Estimates from a network trained on simulations for materials that may not exist (not calculations)

Within an ML model of the study of adsorption in HSE06 (starting from r2SCAN+rVV10's structures), a (0001) slab of PtS₂ (space group P3̄m1) is found to have a hydrogen adsorption energy calculated with the HSE06 hybrid functional of 0.86 eV.
A (100) slab of Au₃U (space group Pm3̄m) was studied in ML-RPBE, where its RPBE ΔE_ads(*H) equals 0.13 eV.
A (100) slab of Rb₄Si₅O₁₂ (space group P4₂/n) was studied in ML-BEEF-vdW, on RPBE's structures, where its S adsorption energy (BEEF-vdW) equals 0.52 eV.
A (101) slab of GaNiMn₂ (space group P4/nmm) was studied in ML-DFT-r2SCAN, where its adsorption energy E_ads of F at the r2SCAN level equals -1.47 eV.